Approximate values from a learned model for real and hypothetical materials

We ran ML-r²SCAN on MgPt7In2S2 (space group I4/mmm) and found that its reflectance at 550 nm is 60.2 %. When In4MgSr (space group F-43m) is calculated with ML-r²SCAN, the reflectance at 550 nm is 74.3 %. We ran ML-r²SCAN on GaPtPd (space group C2/m) and found that its reflectance at 550 nm is 57.5 %. When Ti4GaGe6Pt (space group I-4m2) is calculated with ML-r²SCAN, the reflectance at 550 nm is 53.4 %. When FeNaGe (space group Pmmn) is calculated with ML-r²SCAN, the reflectance at 550 nm is 44.4 %. When Hf2PdCu3 (space group P4mm) is calculated with ML-r²SCAN, the reflectance at 550 nm is 47.8 %. When YHf2Cu4Sn4 (space group Immm) is calculated with ML-r²SCAN, the reflectance at 550 nm is 51.9 %. When MnCrNbTi (space group F-43m) is calculated with ML-r²SCAN, the reflectance at 550 nm is 56.5 %. When Pd8Si (space group I4/mmm) is calculated with ML-r²SCAN, the reflectance at 550 nm is 66.2 %. When Ga2Pd2La (space group I4/mmm) is calculated with ML-r²SCAN, the reflectance at 550 nm is 56.3 %. We ran ML-r²SCAN on Zn2Rh2Mg7 (space group C2/m) and found that its reflectance at 550 nm is 58.0 %. When Mg24Dy5 (space group I-43m) is calculated with ML-r²SCAN, the reflectance at 550 nm is 71.7 %. We ran ML-r²SCAN on La2ZrCu7SiP4 (space group P4/nmm) and found that its reflectance at 550 nm is 47.4 %. We ran ML-r²SCAN on Zn2RhIr2 (space group P4/mbm) and found that its reflectance at 550 nm is 64.2 %. We ran ML-r²SCAN on Co2Cu3NiRh2 (space group Cmc21) and found that its reflectance at 550 nm is 65.8 %. When HfSSiPt (space group Pmmm) is calculated with ML-r²SCAN, the reflectance at 550 nm is 42.6 %. We ran ML-r²SCAN on Al4Pt3Ir (space group P4/mmm) and found that its reflectance at 550 nm is 48.1 %. When MnY3Sr (space group Pmn21) is calculated with ML-r2SCAN+rVV10, the reflectance at 550 nm is 51.4 %. When Ir2Hf3As3 (space group P-62m) is calculated with ML-r²SCAN, the reflectance at 550 nm is 46.5 %. When GaAgY2 (space group Fm-3m) is calculated with ML-r²SCAN, the reflectance at 550 nm is 47.5 %. When LaRu2Si2 (space group I4/mmm) is calculated with ML-r²SCAN, the reflectance at 550 nm is 45.4 %. When Zr2CBa (space group R-3m) is calculated with ML-r²SCAN, the reflectance at 550 nm is 39.5 %. We ran ML-r²SCAN on Sn3Ni3Zn2Al4 (space group Cmcm) and found that its reflectance at 550 nm is 61.8 %. We ran ML-r²SCAN on SnPd6La2B (space group R-3m) and found that its reflectance at 550 nm is 49.0 %.